Surrogate-model predictions

| Compound | Functional | Remark | Result |
|---|---|---|---|
| F-43m InP(100) on I4/mcm Ba3TiS5(001) | ML-r2SCAN+rVV10 | - | work of separation per unit area 0.97 J/m^2 |
| cubic NbRuSb(110)/tetragonal GeO2(110) | ML-r2SCAN+rVV10 | - | work of separation per unit area 1.88 J/m^2 |
| Cu(111) on Mo2C(111) (ζ-Fe2N structure) | ML-r2SCAN+rVV10 | this method has passed no lab check, and failed one on pairs that react | interface separation energy 3.09 J/m^2 |
| cubic TiC(100)/rhombohedral RbSmS2(10-14) | ML-r2SCAN+rVV10 | this method failed a lab check: work of separation | work of separation per unit area 0.73 J/m^2 |
| P-62m TaN(11-20) on R-3m RbSmSe2(10-14) | ML-r2SCAN+rVV10 | this method failed a lab check: work of separation | work of separation per unit area 0.75 J/m^2 |
| Al(111) in contact with scheelite-type PbWO4(101) | ML-r2SCAN+rVV10 | this method failed a lab check: a work of adhesion's change between two substrates | interface separation energy 0.72 J/m^2 |
| rhombohedral La4Ti3O12(0001)/orthorhombic SrCaSi(001) | ML-r2SCAN+rVV10 | - | work of separation per unit area 1.07 J/m^2 |
| tetragonal HfO2(001)/cubic YN(100) | ML-r2SCAN+rVV10 | - | work of separation per unit area 1.52 J/m^2 |